Surrogate-model predictions

{"formula": "Lu (0001) [P63/mmc]/YCo5 (0001) [P6/mmm]", "xc": "estimated r2SCAN+rVV10", "work of separation [J/m^2]": 4.28}
{"formula": "TiSi2 (001) [Cmcm]/Ta2Ni (110) [I4/mcm]", "xc": "estimated r2SCAN+rVV10", "work of separation [J/m^2]": 4.33}
{"formula": "Ta3Al2C (100) [P4132]/Sr3SnO (100) [Pm-3m]", "xc": "estimated r2SCAN+rVV10", "work of separation [J/m^2]": 2.22}
{"formula": "CaPtO3 (010) [Cmcm]/HfO2 (110) [Fm-3m]", "xc": "estimated r2SCAN+rVV10", "work of separation [J/m^2]": 1.4}
{"formula": "Ag (111) on BaSO4 (100)", "xc": "estimated r2SCAN+rVV10", "remark": "this method failed a lab check: a work of adhesion's change between two substrates", "work of separation [J/m^2]": 0.42}
{"formula": "Co (0001) [P63/mmc]/ScAuSn (110) [F-43m]", "xc": "estimated r2SCAN+rVV10", "remark": "this method failed a lab check: work of separation", "work of separation [J/m^2]": 3.09}
{"formula": "P6/mmm LaZn5(10-10) on P63/mmc Ti(10-10)", "xc": "estimated r2SCAN+rVV10", "work of separation [J/m^2]": 3.29}
{"formula": "Fm-3m ZrC(100) on Pm-3n V3Sn(100)", "xc": "estimated r2SCAN+rVV10", "work of separation [J/m^2]": 3.51}
{"formula": "Hf3Si2 (100) [P4/mbm]/Na3As (10-10) [P63/mmc]", "xc": "estimated r2SCAN+rVV10", "remark": "this method failed a lab check: work of separation", "work of separation [J/m^2]": 1.57}
{"formula": "NbB2 (11-20) [P6/mmm]/La (111) [Fm-3m]", "xc": "estimated r2SCAN+rVV10", "work of separation [J/m^2]": 3.39}
{"formula": "SeO2 (100) [P42/mbc]/AlN (11-20) [P63mc]", "xc": "estimated r2SCAN+rVV10", "work of separation [J/m^2]": 1.11}
{"formula": "Fm-3m TaC(100) on R-3m CuAlO2(01-12)", "xc": "estimated r2SCAN+rVV10", "remark": "this method failed a lab check: work of separation", "work of separation [J/m^2]": 0.87}
{"formula": "TiAlN2 (001) [P4/mmm] [rock salt (100)]/Bi2Se3 (0001) [R-3m]", "xc": "estimated r2SCAN+rVV10", "remark": "this method failed a lab check: work of separation", "work of separation [J/m^2]": 0.96}
{"formula": "Fd-3m LaRu2(100) on I-42d ZnGeAs2(100)", "xc": "estimated r2SCAN+rVV10", "remark": "this method failed a lab check: work of separation", "work of separation [J/m^2]": 3.22}
{"formula": "W (110) on ReB2 (11−20)", "xc": "estimated r2SCAN+rVV10", "remark": "this method has passed no lab check, and failed one on pairs that react", "work of separation [J/m^2]": 5.84}
{"formula": "MgPd (111) [Pm-3m]/HfB2 (10-11) [P6/mmm]", "xc": "estimated r2SCAN+rVV10", "work of separation [J/m^2]": 2.99}